Estimated by a model fitted to DFT

| Formula | Theory | Remark | Result |
|---|---|---|---|
| Ca(001) coating on Al-ended V2AlC(0001) (211 MAX structure) | estimated r2SCAN+rVV10 | this method has passed no lab check, and failed one on pairs that react | work of separation (WoS) 1.64 J/m2 |
| Pnma Ru4Si3(001) on Cmcm ScGe(010) | estimated r2SCAN+rVV10 | - | work of interfacial separation 3.4 J/m2 |
| TaP(001)/SrSi6N8(100) interface | estimated r2SCAN+rVV10 | this method failed a lab check: work of separation | work of interfacial separation 3.68 J/m2 |
| Nb(110)/Mo3Ga(111) interface | estimated r2SCAN+rVV10 | - | work of interfacial separation 4.59 J/m2 |
| Li(110) coating on OsB2(110) (ruthenium diboride structure) | estimated r2SCAN+rVV10 | this method has passed no lab check, and failed one on pairs that react | work of separation (WoS) 2.7 J/m2 |
| RbHoS2(0001)/Cs2Se3(110) interface | estimated r2SCAN+rVV10 | - | work of interfacial separation 0.38 J/m2 |
| SrPd5(10-10)/ThIr5(0001) interface | estimated r2SCAN+rVV10 | - | work of interfacial separation 4.23 J/m2 |
| Ir(111) coating on TaSi2(11−21) (C40 structure) | estimated r2SCAN+rVV10 | this method has passed no lab check, and failed one on pairs that react | work of separation (WoS) 5.03 J/m2 |
| VIr3(110)/YF3(010) interface | estimated r2SCAN+rVV10 | this method failed a lab check: work of separation | work of interfacial separation 0.73 J/m2 |
| Ir4Si5(001)/MgGeAs2(100) interface | estimated r2SCAN+rVV10 | this method failed a lab check: work of separation | work of interfacial separation 2.14 J/m2 |
| RbH(100)/NbFeSb(100) interface | estimated r2SCAN+rVV10 | - | work of interfacial separation 1.11 J/m2 |
| Tc(10-11)/Na(100) interface | estimated r2SCAN+rVV10 | - | work of interfacial separation 1.39 J/m2 |
| Ce(001) coating on Pd2Si(10−11) (Fe2P structure) | estimated r2SCAN+rVV10 | this method has passed no lab check, and failed one on pairs that react | work of separation (WoS) 3.14 J/m2 |
| YB12(110)/Cs2PtCl6(110) interface | estimated r2SCAN+rVV10 | this method failed a lab check: work of separation | work of interfacial separation 1.31 J/m2 |
| RbO(011)/hexagonal GaN(11-20) interface | estimated r2SCAN+rVV10 | - | work of interfacial separation 0.5 J/m2 |
| Pt2B(0001)/Na2O(110) interface | estimated r2SCAN+rVV10 | this method failed a lab check: work of separation | work of interfacial separation 1.45 J/m2 |
| Nb3Si2(110)/TaN(10-10) [P-6m2] interface | estimated r2SCAN+rVV10 | - | work of interfacial separation 3.01 J/m2 |
| PrMg(110)/RhSi(110) interface | estimated r2SCAN+rVV10 | - | work of interfacial separation 2.93 J/m2 |
| Cr5B3(001)/Ni2In3(0001) interface | estimated r2SCAN+rVV10 | - | work of interfacial separation 3.33 J/m2 |
| Ag(111) coating on Si-ended RuSi(111) (caesium chloride structure) | estimated r2SCAN+rVV10 | this method has passed no lab check, and failed one on pairs that react | work of separation (WoS) 2.3 J/m2 |
| TiN(100)/TaB(001) interface | estimated r2SCAN+rVV10 | - | work of interfacial separation 3.22 J/m2 |
| BaH2(001)/SrY2O4(100) interface | estimated r2SCAN+rVV10 | - | work of interfacial separation 0.81 J/m2 |
| WC(10-10)/Sr2Nb5O9(001) interface | estimated r2SCAN+rVV10 | - | work of interfacial separation 2.84 J/m2 |
| ScNi2(110)/Ti2AlC(0001) interface | estimated r2SCAN+rVV10 | - | work of interfacial separation 4.39 J/m2 |